ML-r2SCAN+rVV10 predicts that a Ti(0001)/Ti-terminated Ti3SiC2(0001) stack (remark: this method failed a lab check) has a work of separation of 4.51 J/m^2. ML-r2SCAN+rVV10 predicts that a CuPd(110)/Ta-terminated Ta2N(0001) stack (remark: this method failed a lab check) has a work of separation of 5.02 J/m^2.